{"compound": "orthorhombic Sr₂Si(001)/orthorhombic Mg₂SiO₄(101)", "method": "ML-r²SCAN+rVV10", "remark": "this method failed a lab check", "work per unit area to separate the interface into two free surfaces [J/m²]": 1.6}
{"compound": "GeIrV₂(31-1) surface", "space_group": "P2₁/m, #11", "method": "ML-r²SCAN+rVV10", "E_surf [J/m²]": 2.3}
{"compound": "Cu₂GaHgPtTe₃(11-1) surface", "space_group": "Cm, #8", "method": "ML-r²SCAN+rVV10", "E_surf [J/m²]": 0.6}
{"compound": "cubic LaSn₃(110)/cubic LaNi₂(100)", "method": "ML-r²SCAN+rVV10", "remark": "this method failed a lab check", "work per unit area to separate the interface into two free surfaces [J/m²]": 2.4}
{"compound": "O₃SrTi", "space_group": "Pm, #6", "system": "O diffusion via vacancies, ion charge: -2, path: the easiest", "method": "ML-r²SCAN on a learned potential's paths", "barrier height for migration [eV]": 0.4}
{"compound": "AlNO₈SiY₄", "space_group": "P2₁/c, #14", "method": "ML-r2SCAN meta-GGA", "r2SCAN-calculated ε_inf": 3.8}
{"compound": "AcCsF₄", "space_group": "P4/mmm, #123", "system": "antisite Cs on the F sublattice", "method": "ML-r²SCAN with HSE06 band edges", "remark": "further charges may be stable", "acceptor ionization energy (-1/0) [eV]": 7.6}
{"compound": "BaNiGaO4", "space_group": "Pnma", "method": "ML-r²SCAN+U", "enthalpy of formation [eV per atom]": -2.0}
{"compound": "O₇Sr₂Ta₂", "space_group": "C2/m, #12", "method": "ML-r2SCAN meta-GGA", "remark": "without LO-TO splitting", "highest optical phonon frequency at Γ [1/cm]": 901}
{"compound": "S₆Sn₂Ti", "space_group": "C2/m, #12", "method": "ML-r²SCAN+rVV10", "modulus of rigidity [GPa]": 22}
{"compound": "H₃₀Mn₅Na₆Ta₄(010) surface", "space_group": "Imm2, #44", "method": "ML-r2SCAN meta-GGA", "E_surf [J/m²]": 0.6}
{"compound": "Cu₃Hg₂K₃La₆Pd₄", "space_group": "Pnma, #62", "method": "ML-DFT (PBEsol)", "enthalpy of formation [eV per atom]": -0.4}